Machine-learning estimates, not calculations

According to ML-r²SCAN+rVV10, orthorhombic Pd$_{3}$Te$_{2}$(010)/γ-Ni(100) has a work of separation per unit area of 2.9 J m-2. According to ML-r²SCAN+rVV10, tetragonal Ni$_{2}$B(211)/cubic MgS(100) (remark: this method failed a lab check: work of separation) has a work of separation per unit area of 1.2 J m-2.